Properties predicted by machine learning for possibly hypothetical materials (not first-principles results):

formula & space group & method & elastic constant C66 [GPa] \\
\hline
Y4Ru3Ir & I4/mmm & ML-DFT-r2SCAN & 44.0 \\
SrNi2GeP & #107 & ML-DFT-r2SCAN & 38.2 \\
LaAu2Si5 & #71 & ML-DFT-r2SCAN & 43.1 \\
MgZrCdGa & #47 & ML-DFT-r2SCAN & 73.6 \\
Al2Te2Se & #9 & ML-r2SCAN+rVV10 & 17.8 \\
ZnRh2Al & #123 & ML-DFT-r2SCAN & 113.5 \\
Ca2Ag9B36S & #8 & ML-DFT-r2SCAN & 101.4 \\
La4GeSe3 & #139 & ML-r2SCAN+rVV10 & 29.0 \\
Tm5Ta2 & #15 & ML-DFT-r2SCAN & 34.0 \\
Hg3ThSe2Br6 & P21/c & ML-r2SCAN+rVV10 & 10.8 \\
RuO(ZrO4) & #15 & ML-DFT-r2SCAN & 41.1 \\
Ba2Sr3La6Ga4Te6Se14 & #44 & ML-r2SCAN+rVV10 & 23.8 \\
Ca3ScBi3 & #14 & ML-r2SCAN+rVV10 & 19.4 \\
C6H22N4O16As4Zn4 & #2 & ML-r2SCAN+rVV10 & 19.4 \\
LaY6PtAu8C2 & #11 & ML-DFT-r2SCAN & 35.4 \\
Sb6Nb11 & P-4m2 & ML-r2SCAN+U & 72.2 \\
MnW2F12 & P-1 & ML-r2SCAN+U+rVV10 & 12.7 \\
TaCrVAl & #99 & ML-DFT-r2SCAN & 103.5 \\
Y2AuO4 & #139 & ML-DFT-r2SCAN & 105.3 \\
Zr4CaN2 & #63 & ML-DFT-r2SCAN & 87.3 \\
Sr2Ag7Al3 & #10 & ML-DFT-r2SCAN & 31.2 \\
Fe2Se2S & I41md & ML-r2SCAN+rVV10 & 15.0 \\
AgAlTeSe & I212121 & ML-r2SCAN+rVV10 & 24.5 \\
VNbIr2Sb2 & #31 & ML-DFT-r2SCAN & 65.4 \\
Ge2Si & P-42m & ML-DFT-r2SCAN & 60.2 \\
VCoAs & #62 & ML-DFT-r2SCAN & 121.0 \\
Li6Ti2O7 & #14 & ML-DFT-r2SCAN & 83.7 \\
BiHfAsO & P4/nmm & ML-DFT-r2SCAN & 61.4 \\
Mg3La2(CO3)5F2 & #12 & ML-DFT-r2SCAN & 51.9 \\
Ga4Fe4Mo3 & #12 & ML-DFT-r2SCAN & 94.0 \\
Fr2BeF4 & #62 & ML-DFT-r2SCAN & 12.8 \\
Tl2MoOF5 & #2 & ML-r2SCAN+U+rVV10 & 11.6 \\